According to ML-r2SCAN, CCo<sub>3</sub>Fe<sub>2</sub>Si<sub>5</sub> (space group Pnnm, no. 58) has a shear modulus G of 128 GPa.
At the ML-r2SCAN+rVV10 level, HfSiS/1L MoSSe (S side down) shows an ideal work of separation (unrelaxed) of 0.30 J m⁻².
At the ML-r2SCAN+rVV10 level, a film of YGe<sub>3</sub> (010) on Pd<sub>3</sub>P<sub>2</sub>S<sub>8</sub> (0001) (remark: this method failed a lab check) shows an interface separation energy of 1.63 J m⁻².
According to ML-r2SCAN, Ba<sub>2</sub>BiHoO<sub>6</sub> (space group Fm-3m, no. 225) has a shear modulus G of 79 GPa.
At the ML-r2SCAN+rVV10 with HSE06 band edges level, a Na (110)/AlSb (111)B Schottky contact, coincidence cell 2 (remark: this method failed a lab check) shows a Schottky barrier Φ<sub>n</sub> of 0.79 eV.
According to ML-r2SCAN, MgEr on AlGaSb2(001) has a γ<sub>int</sub> of -0.98 J m⁻².
According to ML-r2SCAN, a (10-12) slab of AgCuNi<sub>7</sub>Sn<sub>7</sub> (space group P6<sub>3</sub>/mmc, no. 194) has a work function Φ of 4.47 eV.
At the ML model of the study of a defect (r2SCAN, against HSE06's band edges) level, a vanadium-for-lithium substitution in Li<sub>8</sub>Nb<sub>2</sub>O<sub>9</sub> (space group P-1, no. 2) (remark: further charges may be stable) shows an energy of formation of the defect with the Fermi energy at the gap centre, in the growth limit that favours it of -1.64 eV.
At the ML-r2SCAN+rVV10 with HSE06 band edges level, Rh (111)/Ta<sub>3</sub>N<sub>5</sub> (011) shows a Schottky barrier Φ<sub>n</sub> of 0.47 eV.
According to ML-r2SCAN, a (001) slab of AgGe<sub>2</sub> (space group P2<sub>1</sub>/m, no. 11) has a work function Φ of 4.35 eV.
According to ML-r2SCAN, a Ni<sub>2</sub>In contact on diamond (110) has a γ<sub>int</sub> of 3.80 J m⁻².
According to ML-r2SCAN, the (10-1) surface of Ba6YAl4NO13 (space group P21/c) has a surface formation energy of 1.03 J m⁻².
According to ML-r2SCAN, a Nb<sub>3</sub>Ti gate electrode on Al<sub>2</sub>O<sub>3</sub> (remark: a learned potential made the glass) has a work of separation W<sub>sep</sub> without relaxation of 3.23 J m⁻².
At the ML-DD-RSH-CAM level, a phosphorus monovacancy (V<sub>P</sub>) in CsLi<sub>2</sub>P (space group Pmmn, no. 59) (remark: further charges may be stable) shows an acceptor ionization energy (0/1−) of 2.37 eV.
According to ML-r2SCAN, the (101) surface of La7Zn2Sb6Pd3Pt4 (space group P2/m) has a work function Φ of 3.55 eV.
According to ML-r2SCAN+rVV10, Rh<sub>2</sub>Ru<sub>2</sub>Sb<sub>3</sub>Sr<sub>3</sub> (space group P1, no. 1) has a Drude plasma frequency of 2.13 eV.